Surrogate-model predictions

crystal & method & remark & work of separation [J/m²] \\
\hline
K$_2$Se(111) [Fm$\bar{3}$m] on a KBr(100) [Fm$\bar{3}$m] substrate & estimated r2SCAN+rVV10 & - & 0.24 \\
PdTe$_2$(0001) [P$\bar{3}$m1] on a GdTaO$_4$(010) [P2/c] substrate & estimated r2SCAN+rVV10 & this method failed a lab check: work of separation & 0.34 \\